YAl0.5Sc0.5O3–NaSbO3 heterointerface grown on LaInO3(001)
functional: an ML model of a dielectric-dependent hybrid + spin-orbit coupling
remark: this method failed a lab check
hole barrier from the first layer into the second: 0.3 eV

SrTiSi3O9 in P-6c2, at 300 K
functional: ML-r²SCAN
isotopically pure lattice thermal conductivity: 3.1 W/(m K)

Ca2ScPt7As3 in I-4m2
functional: ML-r²SCAN
plasma frequency: 2.6 eV

Co7Ag in C2/m, no. 12
functional: ML-r²SCAN
plasma frequency: 6.2 eV

Cd2In2As2Te in P6_3/mmc, no. 194
functional: ML-HSE
predicted band gap: 0.1 eV

YIr2 on Ge(110)
functional: ML-r2SCAN with HSE06 band edges
remark: this method failed a lab check
electron barrier: 0.5 eV

Na3Bi3TiTe8 in R-3m, no. 166
functional: ML-HSE
electronic permittivity: 14

KTl8YTe6 in Cc, no. 9
functional: ML-r2SCAN+rVV10
hole mass: 0.6 m_e

K5AuP2 in P6_3/mmc, no. 194, oxygen-for-phosphorus substitution (O_P)
functional: ML-HSE
remark: further charges may be stable
transition level above valence band (+1/0): 0.9 eV

CsSeCl3 in R-3m, no. 166
functional: ML-r2SCAN+U+rVV10
formation energy: -1.2 eV per atom

amorphous Al56S25Y19 oxynitride with 7% N
functional: ML-r²SCAN
remark: a learned potential made the glass
formation energy: -3.0 eV/atom

β-Al1.25In0.5Ga0.25O3–β-(In0.25Ga0.75)2O3 heterointerface grown on β-Ga2O3(001)
functional: an ML model of a dielectric-dependent hybrid + spin-orbit coupling
remark: this method failed a lab check
electron barrier from the first layer into the second: -0.8 eV